Compound, Symmetry, Theory, (ρλ)_max (worst transport axis) [×10⁻¹⁶ Ω m²]
trigonal Sc2Ni3In, P-3m1, ML-r2SCAN, 12.5